Estimates, from a fitted model

# ML-estimated band gap [eV]; ML-estimated Debye characteristic temperature [kelvins]; ML-estimated atomic volume Ω [Å³]
LaBr2.94O0.06 5.2, 177, 31
Rb3B6ClO10 6.8, 434, 13.8
lanthanum thallium sulfide (LaTlS2) 2.5, 195, 28
Mn0.98Cu2.05Ge0.0594Sn0.9306Se4 1.2, 223, 24
lanthanum holmium nitride (La0.2Ho0.8N) 1.5, 439, 15.2
P0.5As0.5BiSe2O8 3.8, 282, 14.2
copper aluminum gallium telluride (CuAl0.44Ga0.56Te2) 1.5, 229, 27
Sn0.72Ge0.28S 1.3, 230, 24
GaClO 5.1, 280, 18.5
Li0.09Na0.66Ba0.74Nb0.26Ge0.25O3 3.7, 338, 15.2
Lu2TeO2 2.0, 261, 18.2
strontium bismuth selenide (Sr3Bi4Se9) 0.61, 193, 29
SnS0.9O0.1 1.2, 221, 24
Hg2CdS3 1.3, 176, 25
Cs3Sb1.8Bi0.2Cl9 2.9, 150, 33
CuSmTeO 2.2, 237, 19.1